Estimated by a model fitted to DFT

[ML-r²SCAN+rVV10] P63/mmc Dy(0001) on R-3m HgIn(10-14): work of separation (WoS) = 2.35 J/m^2
[ML-r²SCAN+rVV10] orthorhombic barium metaniobate (001) on orthorhombic copper antimony disulfide (001): work of separation (WoS) = 0.88 J/m^2
[ML-r²SCAN+rVV10] tetragonal TiAlN2(110) [rock salt (100)] on 3C-Ag(111): work of separation (WoS) = 1.26 J/m^2
[ML-r²SCAN+rVV10] orthorhombic SrSi6N8(110) on α-CaF2(110): work of separation (WoS) = 1.01 J/m^2
[ML-r²SCAN+rVV10] Fm-3m Co2FeAl(110) on I4/m Ti5Se4(100): work of separation (WoS) = 1.81 J/m^2
[ML-r²SCAN+rVV10] tetragonal Nb21S8(100) on orthorhombic FeAl6(100): work of separation (WoS) = 2.66 J/m^2
[ML-r²SCAN+rVV10] tetragonal tantalum arsenide (103) on trigonal AgScSe2(10-10) (remark: this method failed a lab check: work of separation): work of separation (WoS) = 0.65 J/m^2
[ML-r²SCAN+rVV10] orthorhombic platinum tetrafluoride (100) on foordite tin niobate (100): work of separation (WoS) = 1.3 J/m^2
[ML-r²SCAN+rVV10] Pd(111) on Si-ended V3Si(111) (A15 structure) (remark: this method has passed no lab check, and failed one on pairs that react): interfacial cleavage energy = 4.49 J/m^2
[ML-r²SCAN+rVV10] face-centered cubic rhodium(110) on cubic strontium titanate (110) (remark: this method failed a lab check: work of separation): work of separation (WoS) = 1.66 J/m^2
[ML-r²SCAN+rVV10] berlinite-type gallium phosphate (01−12)/gallium(010) interface (remark: this method failed a lab check: a work of adhesion's change between two substrates): interfacial cleavage energy = 1.08 J/m^2
[ML-r²SCAN+rVV10] P-3m1 Rb2PtC2(10-10) on R-3c CaCO3(10-14): work of separation (WoS) = 0.28 J/m^2
[ML-r²SCAN+rVV10] rhombohedral TiNb3O6(10-11) on cubic magnesium selenide (100): work of separation (WoS) = 0.99 J/m^2
[ML-r²SCAN+rVV10] hexagonal zinc oxide (11-20) on tetragonal Cs2HgO2(110): work of separation (WoS) = 0.7 J/m^2
[ML-r²SCAN+rVV10] monoclinic tungsten trioxide-type tungsten trioxide (−101)/zirconium(0001) interface (remark: this method failed a lab check: a work of adhesion's change between two substrates): interfacial cleavage energy = 2.59 J/m^2
[ML-r²SCAN+rVV10] fcc copper(111) on tetragonal thorium oxyselenide (001) (remark: this method failed a lab check: work of separation): work of separation (WoS) = 1.01 J/m^2
[ML-r²SCAN+rVV10] cubic Co2MnSi(110) on cubic gallium arsenide (100) (remark: this method failed a lab check: work of separation): work of separation (WoS) = 2.31 J/m^2
[ML-r²SCAN+rVV10] tetragonal zirconium silicon sulfide (001) on hexagonal YCu5(0001): work of separation (WoS) = 1.83 J/m^2
[ML-r²SCAN+rVV10] cubic lanthanum hafnate (110) on orthorhombic perovskite lanthanum chromite (001): work of separation (WoS) = 1.16 J/m^2
[ML-r²SCAN+rVV10] hexagonal SrPd5(0001) on rhombohedral alumina(0001) (remark: this method failed a lab check: work of separation): work of separation (WoS) = 1.69 J/m^2
[ML-r²SCAN+rVV10] tetragonal CoPt(100) on hexagonal vanadium phosphide (10-10): work of separation (WoS) = 3.32 J/m^2
[ML-r²SCAN+rVV10] C40-type vanadium disilicide (11−21)/lithium(110) interface (remark: this method has passed no lab check, and failed one on pairs that react): interfacial cleavage energy = 1.68 J/m^2
[ML-r²SCAN+rVV10] CuAu-type NbIr(101) on orthorhombic copper diselenide (010): work of separation (WoS) = 2.59 J/m^2
[ML-r²SCAN+rVV10] hexagonal gallium nitride (10-10) on monoclinic Mg3P2O8(011): work of separation (WoS) = 0.95 J/m^2